Machine-learning estimates, not calculations

When a film of In (110) on ZnSiO$_3$ (110) is calculated with ML-estimated r²SCAN+rVV10 (remark: this method failed a lab check: work of separation), the W$_{sep}$ is 0.73 J m⁻².